Predictions of a model fitted to DFT for known or invented materials (not first-principles results):

We ran ML-DFT (r2SCAN) on amorphous Ni-Hf-Al alloy (40 at.% Hf and 7 at.% Al, balance Ni) (remark: a learned potential made the glass) and found that its density is 11.61 g/cm³.
We ran ML-r2SCAN+rVV10 on a-Ta-Se-S (33 at.% Se and 24 at.% S, balance Ta) (remark: a learned potential made the glass) and found that its density is 9.10 g/cm³.